Estimates, from a fitted model

# ML-estimated band-gap energy [eV]; ML-estimated θ_D [K]
La4InSb0.99Sc0.01S9: 2.13 264
Zn0.02Cd0.98S: 2.45 218
Cu2PtSnSe4 [I-4]: 0.83 223
Al0.84Ga0.16As: 2.23 376
Ba0.75Ca0.25GeAs2: 0.85 231
Cu3As0.97P0.03S4: 1.33 332
Cu4HgZnGe0.06Sn1.94S8: 1.14 270
B6Mg: 1.83 1127
Sn0.42Pb0.58S: 0.99 201
Dy2Ni0.3Co0.7MnO6: 1.47 433
BaGe3S4: 2.18 241
Cs2SnI5.14Br0.86: 1.32 100
Yb0.99Lu0.01FeO3: 2.11 461
KInW2O6: 1.13 385
ordered Ga0.75In1.25S3: 2.65 250
Mg3Zn3Cu4Sn2Te12: 1.09 208